# Values estimated by a neural network

ML-PBEsol run on tetragonal Sc5Te4 (space group I4/m, tetragonal) finished: formation enthalpy = -1.0 eV atom⁻¹
ML-r2SCANh run on monoclinic MnGa17Al18P36 (space group Pm, monoclinic) finished: formation enthalpy = -0.6 eV atom⁻¹
ML-r2SCAN run on orthorhombic MgAuAl4 (space group Cmcm, orthorhombic) finished: formation enthalpy = -0.2 eV atom⁻¹
ML-r2SCAN run on CaLaSiBr3 (space group P-3m1) finished: formation enthalpy = -1.8 eV atom⁻¹